Estimates, from a fitted model

For each compound: ML-estimated Young modulus [GPa]; ML-estimated shear modulus μ [GPa]; ML-estimated CTE [10⁻⁶/K]; ML-estimated formation energy [eV/atom]; ML-estimated total thermal conductivity [W m⁻¹ K⁻¹]
Ni<sub>0.88</sub>Cr<sub>0.12</sub>: 238 90 12.7 0.00 50
ZnMoB: 302 120 8.8 -0.31 30.2
TmLi: 32.3 14 22.5 0.02 32.5
Co3SbC9O9 [P63mc]: 30.6 12 12.1 -0.67 4.13
Ni<sub>0.94</sub>Cr<sub>0.06</sub>: 225 80 13.2 0.02 53
Zr2Ti3P3N2: 262 100 9.2 -1.54 12.7
Hf3.97Zr0.03TiCN4: 428 180 7.4 -1.77 31.3
Ta<sub>0.8</sub>Ti<sub>2.2</sub>AlC<sub>2</sub>: 316 130 8.4 -0.81 23.8
Dy2Sn2Ni [P4/mbm]: 113 44 13.4 -0.76 11.2
Cr<sub>0.7</sub>Ti<sub>0.3</sub>C [Fm-3m]: 407 170 8.9 -0.36 20.9
GaAu<sub>3</sub>N: 85 32 12.6 0.12 6.8
Ni<sub>0.08</sub>Pd<sub>0.32</sub>Fe<sub>0.4</sub>Cr<sub>0.2</sub>: 188 70 13.4 -0.08 21.4
Li<sub>2.33</sub>As<sub>0.2</sub>Se<sub>0.67</sub> [Fm-3m]: 66 29 28.2 -1.16 2.57
LaLi<sub>4</sub>Sb<sub>12</sub>: 60 24 16.8 -0.39 5.4
CuNiSb: 127 47 15.1 -0.17 52
Ti<sub>0.57</sub>V<sub>0.43</sub>C: 475 200 8.0 -0.79 27.2
PdGe<sub>0.08</sub>Co<sub>0.92</sub>P: 161 59 12.5 -0.56 6.9
Y<sub>3</sub>Ga<sub>2</sub>: 87 34 13.4 -0.64 2.23
MnBrNi: 48.3 19 19.8 -0.58 7.1
ZnTiCo2Sb2: 146 56 11.8 -0.39 10.7
Ta<sub>0.4</sub>Fe<sub>0.6</sub>: 272 100 8.6 -0.16 7.7
Co<sub>0.85</sub>Pt<sub>0.15</sub>: 225 80 12.1 -0.06 73
CaCu<sub>3</sub>Sn<sub>4</sub>O<sub>12</sub>: 233 90 8.5 -1.77 4.39
CsSrBiSe<sub>3</sub>: 37.8 15 20.8 -1.27 0.462
La<sub>6</sub>WO<sub>12</sub>: 148 55 9.8 -3.52 2.16
Ir<sub>0.67</sub>Se<sub>0.4</sub>Te<sub>1.6</sub>: 117 48 10.4 -0.34 2.64
Sc<sub>6</sub>CuTe<sub>2</sub>: 92 35 13.6 -0.78 4.84
CoO5: 35.4 14 23.1 -0.37 3.86
Ta<sub>0.42</sub>Mn<sub>2.58</sub>: 216 90 14.8 -0.08 10.2
Mo<sub>0.89</sub>Re<sub>0.11</sub>: 342 130 5.5 -0.03 60
Ba<sub>0.23</sub>Sr<sub>0.77</sub>Ge<sub>2</sub> [Pnma]: 66 28 15.2 -0.54 1.02
Pd<sub>0.05</sub>Ag<sub>0.95</sub>: 92 33 18.5 -0.01 316